Estimated by a model fitted to DFT

When Ge on Si's site next to Lu on C's site in 4H-SiC (P63mc) is calculated with surrogate hybrid DFT (HSE06), the binding energy of the complex for Ge_{Si}[0] + Lu_{C}[2+] → (Ge_{Si}-Lu_{C})[2+] (energy released on pairing) is 0.29 eV.